Be₂BPN₄ [P2₁/c, No. 14] by ML-DFT (r2SCAN) -> static dielectric constant ε_0 8.5
GaAs/Si₀.₇₅Ge₀.₁₂₅Sn₀.₁₂₅ heterostructure grown on Si₀.₉₀₆₂₅Ge₀.₀₉₃₇₅(001) by ML-HSE06+SOC (remark: this method failed a lab check) -> valence band step from Si₀.₇₅Ge₀.₁₂₅Sn₀.₁₂₅ to GaAs -0.13 eV
Ca₃MnO₆ [R3̄, No. 148] by ML-DFT (r2SCAN) (remark: without LO-TO splitting) -> highest Γ-point phonon frequency 650 1/cm
a-SiO₂ covered by Pt₃Ag by ML-DFT (r2SCAN) (remark: a learned potential made the glass; this method failed a lab check) -> effective work function (EWF) 4.41 eV
amorphous Mg0.9Sm0.1O1.05 on monolayer WS2 by ML-r²SCAN with hybrid band edges (remark: a learned potential made the glass; this method failed a lab check; 4f levels left out) -> conduction band step from WS₂ to Mg₀.₉Sm₀.₁O₁.₀₅ 2.77 eV
(001) Cu₄GeO₄ surface [I4₁/a, No. 88] by ML-RPBE -> N adsorption energy (RPBE) 1.84 eV
amorphous SiO2/HfO2 with an oxide layer of Ce by ML-DFT (r2SCAN) (remark: a learned potential made the glass; this method failed a lab check; the HfO2 is largely crystalline) -> V_t shift -0.486 V
(122) CaYMnFeC₄ surface [Pmm2, No. 25] by ML-RPBE -> Cl adsorption energy (RPBE) -2.30 eV